Estimates for ideal, clean interfaces

Crystal  Functional  Ideal work of separation [J m-2]
trigonal HfSe<sub>2</sub>(0001) with an orthorhombic KCuO<sub>2</sub>(010) overlayer  ML-r2SCAN+rVV10  0.26
R-3c LaAlO3(11-20) on Ima2 Ca2Al2O5(010)  ML-r2SCAN+rVV10  3.36